Machine-learning estimates, not calculations

Calculations on the orthorhombic HfTe5(010)/rhombohedral GaGeTe(0001) interface with estimated r²SCAN+rVV10 (remark: this method failed a lab check: work of separation) yield a work of separation W_sep of 0.22 J m⁻².